All values below are estimates from a machine-learned model of what the named method would give, not calculations or measurements. Some random noise has been added.

Going by ML-HSE06, the binding energy (positive if they attract) (between neutral defects) for an Ag interstitial paired with the Be vacancy in bromellite (beryllium oxide) should be about 11.71 eV.
Method: ML-HSE06; property: E$_b$ (neutral pair from neutral constituents, > 0 is attractive); structure: a nearest-neighbor Li$_{\mathrm{i}}$–F$_{\mathrm{O}}$ pair in alpha-Al$_2$O$_3$ (R$\bar{3}$c); value: -0.4 eV.
ML-HSE06 predicts the association energy (energy released on pairing, with all species neutral) for the nearest-neighbour configuration of the W monovacancy and an adsorbed Au atom in single-layer WS2 to be 2.80 eV.
We consider the hydrogen-vacancy pair (H(i)–Va(Te)) in zinc blende cadmium telluride, for which the ML-HSE06 binding energy (positive if they attract) (between neutral defects) is about 2.54 eV.
Estimated binding energy (neutral pair from neutral constituents, positive means attraction) for a vacancy of O next to Te on O's site in HfO2 (Pca21) (ML-HSE06): about 1.31 eV.
In this work, the binding energy of the complex (positive means attraction) for neutral pair from neutral constituents for Cr on In's site next to Sr on In's site in CuAu-I ordered InGaAs2 (P-4m2, an ordered alloy) at the ML-HSE06 level is about 0.86 eV.
The binding energy (positive if they attract) (between neutral defects) obtained with ML-HSE06 for a vacancy of Ca next to Au on Ca's site in CaF2 (Fm-3m) is 2.0 eV.
As for substitutional Al on the Mo site and an added W atom on top of the layer on neighbouring sites in single-layer MoSe2, the association energy (energy released on pairing, with all species neutral) with ML-HSE06 comes out at 2.0 eV.
The entry for a pair made of N at an interstitial site and vanadium at an interstitial site in alpha-quartz silicon(IV) oxide (P3221) records the ML-HSE06 pair binding energy for neutral pair from neutral constituents (positive means attraction) as 6.1 eV.
Based on ML-HSE06, the binding energy (positive if they attract) (between neutral defects) for a vacancy of In next to Al on In's site in zinc-blende InP (F-43m) is estimated at about 0.6 eV.
System: a nitrogen–yttrium defect pair (N_S–Y_Mo) in molybdenite (MoS₂) (P6₃/mmc); functional: ML-HSE06; binding energy (positive if they attract) (between neutral defects): 0.5 eV.
